Machine-learning estimates, not calculations

We ran surrogate HSE06 on a complex of substitutional Y on the Ga site and Mn occupying one Ga site at nearest-neighbour separation in α-GaN and found that its neutral complex dissociation energy is 0.24 eV.

When chlorine at a carbon site paired with an oxygen interstitial in 3C-SiC [F-43m] is calculated with surrogate HSE06, the complex binding energy, Cl_C(+1) + O_i(0) → Cl_C–O_i(+1) is 0.43 eV.